# A fitted model's guesses for known or invented materials (not simulated directly)

Within ML-DFT (r2SCAN), the Pt-Au-Al compound Pt₂AuAl (No. 123) is found to have an imaginary part of the interband dielectric function at 3 eV of 12.3.
Within ML-DFT (r2SCAN), VScCo2 (R-3m) is found to have a total density of states (TDOS) at E_F of 0.583 per eV per atom.
the Cd-Tl compound Cd₂Tl₅ (No. 139) was studied in ML-DFT (r2SCAN), where its opaque-surface solar absorptance α_sol equals 18.5 %.
the (001) chalcopyrite MgGeP₂ surface (from the bulk band edges) was studied in ML-DFT (r2SCAN), where its EA equals 3.97 eV.
Within ML-r2SCAN+U, PtFe₃InCl₂O₆ (No. 1) is found to have a logarithmic volume derivative of the magnetic moment of 0.11.
the Y-Ni-Ga compound Y₂NiGa₃ (No. 25) was studied in ML-DFT (r2SCAN), where its elastic constant C12 equals 59 GPa.
Within ML-r2SCAN+U shifted to the HSE06 gap, Li₄SiRuC₆ (No. 5) is found to have a double refraction for 589 nm light of 1.04.
the calcium zirconium molybdenum oxide Ca₃Zr₁₅Mo₂O₃₇ (No. 6) was studied in ML-DFT (r2SCAN), where its vibrational Helmholtz free energy at 298 K equals 42 meV/atom.
K₂CsGe₂Br₇ (No. 12) was studied in ML-r2SCAN with spin–orbit coupling, where its spin splitting of the valence band equals 0.00 meV.
Within ML-DFT (r2SCAN), AuSn₃FeGa₆Mn₅ (No. 81) is found to have an RMS Fermi velocity of 3.80 ×10⁵ m/s.
the bismuth indium selenide Bi₃InSe₆ (No. 160) was studied in ML-r2SCAN+rVV10, where its E_ZPE equals 19.8 meV/atom.
the Ni-Au-Rh compound Ni₈AuRh₂ (No. 71) was studied in ML-DFT (r2SCAN), where its ρλ figure of merit along the worst transport axis equals 11.0 ×10⁻¹⁶ Ω m².